Estimates, from a fitted model

Columns: ML-estimated mean atomic volume [Å³]; ML-estimated Debye temperature θ_D [kelvin]; ML-estimated incompressibility [gigapascals]; ML-estimated highest phonon frequency [wavenumbers]
As4Cs8Si: 40 115 17 360
Cs2PHO4: 18.1 205 27 1997
NiS3: 17.2 356 50 507
CsAsH2O3: 16.4 196 17 2042
Sr5In4Te4O7: 22 229 61 545
Pt5Y: 17.6 279 200 237
OP5Pt3: 15.3 389 210 627
BiHO5Se: 12.8 281 56 1654
BaB0.25Au0.75OF3: 16.3 210 45 995
Ba2CsSnSe4Cl: 34 163 22 280
CuHgS3Sb: 22 196 40 336
F7FeNa2Zn: 12.6 396 57 591
BrCuH4Mo6NO2: 11.9 350 110 1629
LaTl2: 29 158 51 122
AgGa2: 17.7 227 80 179
HfH6O3F4: 9.2 336 35 2872
Ca5In3: 33 226 33 194
H4Na2NiO10Te2: 10.3 431 63 1902
Cd2F6Ni2O (space group Fd-3m): 12.1 350 110 600
Br2CdO6: 15.6 228 25 839
AuBNb2Pr2: 21 231 100 523
BrO8Si2Y3: 13.6 486 130 1021
Nb3Sn0.864Al0.036: 18.4 234 160 222
AuBiCl4Se (space group I-4): 28 127 18 342